Estimates from a network trained on simulations (not first-principles results)

compound, symmetry, case, functional, remark, result
YMoO4Br, Pc, -, ML-r2SCAN, -, electron mass (along c) 1.1 m_e
rhombohedral ordered BaSr0.75Ca0.25Al9Ag3, R-3m, -, ML-r2SCAN, -, lowest plasmon 12 eV
orthorhombic Sc3O2(BO3), Pbam, -, ML-HSE06, -, refractive index 2.1
Pa-3 ZnSe2(110) on R-3m BaTiF6(11-20), -, -, ML-r2SCAN+rVV10, -, interface dipole 0.2 eV
rhombohedral calcium zirconium borate, R-3c, Zr(Ca), ML-r2SCAN with HSE06 band edges, further charges may be stable, transition level below conduction band (0/-1) 0.9 eV
tetragonal Li2NbPN4, I-4, -, ML-r2SCAN, -, hole mass (along c) 2.0 m_e
TiTaPt3, Cmcm, -, ML-r2SCAN, -, elastic constant (C44) 82 GPa
tetragonal ordered ZnTe0.25Se0.5S0.25, I-42m, -, ML-r2SCAN, -, largest longitudinal g 2 mV m/N
orthorhombic SbPO5, P212121, -, ML-r2SCAN, -, elastic constant (C66) 68 GPa
orthorhombic HfNiSb2, C2221, -, ML-r2SCAN+rVV10, -, states at the Fermi level 0.47 per eV per atom
anticotunnite magnesium germanide, -, -, ML-r2SCAN, -, absorption of a small sphere in water (700 to 1350 nm) 1.4 μm²/μm³
melt-quenched amorphous Ga43Hf25Se32, -, -, ML-r2SCAN+rVV10, a learned potential made the glass, mean bond length 2.63 Å